amorphous Na$_{0.8}$B$_{0.12}$Zr$_{0.08}$O$_{0.228}$N$_{0.342}$ | ML-r²SCAN+rVV10 (remark: a learned potential made the glass) | elastic modulus (E): 34.6 GPa
ordered Ba$_{0.5}$Sr$_{0.5}$MoO$_3$ in P4/mmm | ML-HSE06 | formation energy from the elements: -2.48 eV per atom
DyGa$_{28}$P$_7$S$_{22}$BrCl$_{21}$ in R-3m | ML-r²SCAN+rVV10 | formation energy from the elements: -1.04 eV per atom
fcc Rh, dilute Ba impurity | ML-r2SCAN | heat of solution ΔH$_{sol}$ from the pure element: 4.06 eV